| Crystal | Space group | Case | Functional | Ionization potential [eV] |
|---|---|---|---|---|
| Ni2HgGe4Bi6S16 | Pmn21 | (120) face, from the bulk band edges | ML-DFT (r2SCAN) | 5.40 |
| NaCuMnSe2 | P3m1 | (11-20) face, from the bulk band edges | ML-hybrid DFT (HSE06) | 4.93 |